CsHgSb [I4/mmm], (101) surface by ML-DFT-r2SCAN -> ionization energy 3.2 eV